formula & symmetry & theory & estimated band gap [eV] \\
\hline
Ba₂Ru₂O₇ & Ima2 & ML-HSE06 & 1.67 \\
Li3Zn4TaS8 & P-4 & ML-HSE06 & 2.49 \\
Na₅Cr(PO₄)₂F₂ & P3̄ & ML-HSE06 & 5.35 \\
C10H22O4 & P21/c & ML-DD-RSH-CAM with spin-orbit coupling & 10.26 \\